Machine-learning estimates (not first-principles results)

Crystal  Theory  Remark  Schottky barrier height for electrons [eV]
ML SnS in contact with In(001)  ML-r2SCAN+rVV10 with HSE06 band edges  this method failed a lab check  0.81
ML ZrSe2 in contact with CuZn(110)  ML-r2SCAN+rVV10 with HSE06 band edges  this method failed a lab check  0.24
ML WSSe (S side down) in contact with NiSi2(110)  ML-r2SCAN+rVV10 with HSE06 band edges  this method failed a lab check  0.87
ML WSSe (Se side down) in contact with Ti2CCl2  ML-r2SCAN+rVV10 with HSE06 band edges  this method failed a lab check  1.45
ML GaTe in contact with Sc(10-10)  ML-r2SCAN+rVV10 with HSE06 band edges  this method failed a lab check  1.24
ML WSSe (Se side down) in contact with ZrSiS  ML-r2SCAN+rVV10 with HSE06 band edges  this method failed a lab check  1.56
ML WSi2N4 in contact with Ag(100)  ML-r2SCAN+rVV10 with HSE06 band edges  this method failed a lab check  0.61
ML BiOCl in contact with W(110)  ML-r2SCAN+rVV10 with HSE06 band edges  this method failed a lab check  -0.41
ML TiS3 in contact with Ru(0001)  ML-r2SCAN+rVV10 with HSE06 band edges  this method failed a lab check  0.09
monolayer ZrSe3 on Pt(111)  ML-r2SCAN+rVV10 with HSE06 band edges  this method failed a lab check  0.33
ML phosphorene in contact with Pt(100)  ML-r2SCAN+rVV10 with HSE06 band edges  this method failed a lab check  0.28
ML SnSe in contact with PdTe2  ML-r2SCAN+rVV10 with HSE06 band edges  this method failed a lab check  1.09
ML Bi2Te3 in contact with CoSi2(111)  ML-r2SCAN+rVV10 with HSE06 band edges  this method failed a lab check  -0.57
ML PdSe2 in contact with Cu(111)  ML-r2SCAN+rVV10 with HSE06 band edges  this method failed a lab check  0.91
monolayer PtS2 on AuAl2(111)  ML-r2SCAN+rVV10 with HSE06 band edges  this method failed a lab check  1.02
ML WSSe (Se side down) in contact with Ru(11-20)  ML-r2SCAN+rVV10 with HSE06 band edges  this method failed a lab check  1.04
ML MoSSe (Se side down) in contact with ZrSiTe  ML-r2SCAN+rVV10 with HSE06 band edges  this method failed a lab check  1.32
ML HfSe2 in contact with Re(10-10)  ML-r2SCAN+rVV10 with HSE06 band edges  this method failed a lab check  0.34
ML PtS2 in contact with CuZn(110)  ML-r2SCAN+rVV10 with HSE06 band edges  this method failed a lab check  1.01
ML BiOI in contact with Fe(110)  ML-r2SCAN+rVV10 with HSE06 band edges  this method failed a lab check  -0.60
ML HfS2 in contact with Rh(100)  ML-r2SCAN+rVV10 with HSE06 band edges  this method failed a lab check  0.60
ML ZrNCl in contact with V(110)  ML-r2SCAN+rVV10 with HSE06 band edges  this method failed a lab check  -0.18
monolayer SnS2 on ZrC(100)  ML-r2SCAN+rVV10 with HSE06 band edges  this method failed a lab check  0.14
monolayer ZrS3 on AuIn2(111)  ML-r2SCAN+rVV10 with HSE06 band edges  this method failed a lab check  0.10
ML SnS in contact with Td-WTe2  ML-r2SCAN+rVV10 with HSE06 band edges  this method failed a lab check  1.59
ML WSSe (S side down) in contact with PdTe2  ML-r2SCAN+rVV10 with HSE06 band edges  this method failed a lab check  0.77
ML antimonene in contact with NiSi2(110)  ML-r2SCAN+rVV10 with HSE06 band edges  this method failed a lab check  0.77
ML WSi2N4 in contact with As(01-12)  ML-r2SCAN+rVV10 with HSE06 band edges  this method failed a lab check  1.42
monolayer MoSSe (S side down) on Tl(10-10)  ML-r2SCAN+rVV10 with HSE06 band edges  this method failed a lab check  0.18
ML WSi2N4 in contact with Ti3C2Cl2  ML-r2SCAN+rVV10 with HSE06 band edges  this method failed a lab check  1.90
ML Sb2Te3 in contact with TiN(110)  ML-r2SCAN+rVV10 with HSE06 band edges  this method failed a lab check  -0.36
ML PtSe2 in contact with TiSe2  ML-r2SCAN+rVV10 with HSE06 band edges  this method failed a lab check  1.24